Properties predicted by machine learning for materials that may not exist.

Task: estimate the ML-r2SCAN result for Be4Li3Mg5O16(1-12) [P-1, no. 2].
Answer: ionization potential (IP) 5.52 eV

Q: What does ML-r2SCAN give for La2Al4IrW2O17(2-1-12) [P312, no. 149]?
A: The ionization potential (IP) is 5.59 eV.

Q: What does ML-r²SCAN+rVV10 give for CsKSnS3(010) [C2/m, no. 12]?
A: The ionization potential (IP) is 4.88 eV.

Task: estimate the ML-r²SCAN+rVV10 result for Bi2Te2S(100) [Pnma, no. 62].
Answer: ionization potential (IP) 5.22 eV

Q: What does ML-r2SCAN give for Nd2O3(20-1) [C2/m, no. 12] (remark: 4f levels left out)?
A: The ionization potential (IP) is 5.93 eV.

Q: What does ML-r2SCAN give for the (100) surface of Al2TeO6 [P42/mnm]?
A: The ionization potential (IP) is 8.22 eV.

Q: What does ML-r2SCAN give for Be4TePdBr6Cl6(010) [P1, no. 1]?
A: The ionization potential (IP) is 7.02 eV.

Q: What does ML-r2SCAN give for the (001) surface of SnSe3 [P21]?
A: The ionization potential (IP) is 5.40 eV.

Task: estimate the ML-r2SCAN result for the (130) surface of CaPtO3 [Cmcm].
Answer: ionization potential (IP) 4.12 eV

Q: What does ML-r2SCAN give for the (112) surface of BaYHO2 [P4/mmm]?
A: The ionization potential (IP) is 4.52 eV.

Task: estimate the ML-r2SCAN result for Ca3GaN3(0001) [P6_3/m, no. 176].
Answer: ionization potential (IP) 4.10 eV

Task: estimate the ML-r2SCAN result for Sr2TmTaO6(100) [Imm2, no. 44] (remark: 4f levels left out).
Answer: ionization potential (IP) 5.60 eV

Task: estimate the ML-r2SCAN result for ZnAuO2(110) [P-1, no. 2].
Answer: ionization potential (IP) 5.44 eV

Task: estimate the ML-r²SCAN+rVV10 result for K6AlSb3(011) [P2_1/m, no. 11].
Answer: ionization potential (IP) 2.38 eV

Q: What does ML-r2SCAN give for LiZn2GaO4(010) [Pmn2_1, no. 31]?
A: The ionization potential (IP) is 6.35 eV.

Q: What does ML-r2SCAN give for Na4WO5(40-1) [C2/m, no. 12]?
A: The ionization potential (IP) is 4.49 eV.

Task: estimate the ML-r2SCAN result for Li4Y3AsS8(0001) [R-3m, no. 166].
Answer: ionization potential (IP) 4.89 eV

Task: estimate the ML-r²SCAN+rVV10 result for CdInGaS4(001) [P2_1/m, no. 11].
Answer: ionization potential (IP) 6.60 eV

Task: estimate the ML-r2SCAN result for CoGa2ZrN4(102) [I-42m, no. 121].
Answer: ionization potential (IP) 4.12 eV

Q: What does ML-r2SCAN give for BiRhTeO6(2-1-12) [P-31c, no. 163]?
A: The ionization potential (IP) is 5.43 eV.

Q: What does ML-r2SCAN give for the (100) surface of Li5Mg2AlP4 [I-42m]?
A: The ionization potential (IP) is 4.33 eV.

Task: estimate the ML-r2SCAN result for the (101) surface of RbSn2At4Br [I4/mcm].
Answer: ionization potential (IP) 5.61 eV

Task: estimate the ML-r2SCAN result for PdSb2O6(0001) [P-31m, no. 162].
Answer: ionization potential (IP) 6.40 eV

Task: estimate the ML-r2SCAN result for AgHg2GaSCl3(001) [P-1, no. 2].
Answer: ionization potential (IP) 6.33 eV